| Crystal | Symmetry | Theory | Result |
|---|---|---|---|
| BrOF3 | #19 | ML-r²SCAN and r²SCAN+rVV10 | ε_inf 2.82 |
| NiMoSO4 | #14 | ML-hybrid DFT (HSE06) | ε_inf 4.83 |
| Ni3MoO6 | #14 | ML-r²SCAN+U and HSE06 | ε_inf 5.86 |
| Al8Sn3Po4Ge | P21 | ML-hybrid DFT (HSE06) | ε_inf 11.2 |
| BaCd(CO3)2 | R-3 | ML-hybrid DFT (HSE06) | ε_inf 2.76 |
| KSr4(BS3)3 | #40 | ML-DFT (r2SCAN) | ε_inf 4.16 |
| NpTl4PtSeS5 | #1 | ML-DFT (r2SCAN) | r2SCAN high-frequency relative permittivity 9.8 |
| TiS2 | #166 | ML-hybrid DFT (HSE06) | ε_inf 11.6 |
| PbTeO3 | #76 | ML-DFT (r2SCAN) | ε_inf 4.92 |
| La2CoSnO6 | C2/m | ML-hybrid DFT (HSE06) | ε_inf 4.38 |
| ZrVO3 | #161 | ML-r²SCAN+U and HSE06 | ε_inf 5.58 |
| Sc4NS3Cl3 | P63mc | ML-DFT (r2SCAN) | ε_inf 5.33 |
| ZnSnF6 | #225 | ML-hybrid DFT (HSE06) | ε_inf 2.04 |
| Ba3B2N4 | #19 | ML-r²SCANh | ε_inf 4.05 |
| Sc4N2Se3 | #12 | ML-DFT (r2SCAN) | ε_inf 7.57 |
| BaPdSeO6 | #149 | ML-DFT (r2SCAN) | r2SCAN high-frequency relative permittivity 4.73 |
| BaZnAl2O5 | C2 | ML-hybrid DFT (HSE06) | ε_inf 2.97 |
| KAuBr4 | #15 | ML-hybrid DFT (HSE06) | ε_inf 3.87 |
| NbVO5 | #85 | ML-r²SCAN+U | ε_inf 5.06 |
| Ca3GeSi2O9 | #166 | ML-hybrid DFT (HSE06) | ε_inf 3.37 |
| Cu3VO4 | #215 | ML-hybrid DFT (HSE06) | ε_inf 5.59 |
| SrAl2P2O7 | #155 | ML-DFT (r2SCAN) | ε_inf 2.61 |
| ordered CdTe0.2Se0.8 | #82 | ML-DFT (r2SCAN) | r2SCAN high-frequency relative permittivity 6.80 |
| Ti(TeO3)2 | P21 | ML-r²SCAN and r²SCAN+rVV10 | ε_inf 4.67 |
| Cu2Zr7O16 | #70 | ML-DFT (r2SCAN) | r2SCAN high-frequency relative permittivity 5.26 |
| Bi2Si2O7 | #2 | ML-DFT (r2SCAN) | ε_inf 4.00 |
| Mg3LaAs3 | #62 | ML-DFT (r2SCAN) | r2SCAN high-frequency relative permittivity 10.2 |
| Si9O2N6 | #4 | ML-DFT (r2SCAN) | ε_inf 5.47 |
| CaSmRhO4 | #62 | ML-DFT (r2SCAN) | ε_inf 5.76 |
| Zn2GaTaN4 | #176 | ML-hybrid DFT (HSE06) | ε_inf 5.46 |
| CsAuSiSe3 | #2 | ML-DFT (r2SCAN) | r2SCAN high-frequency relative permittivity 4.79 |
| AlSiAs | #160 | ML-HSE06+D3 | ε_inf 9.4 |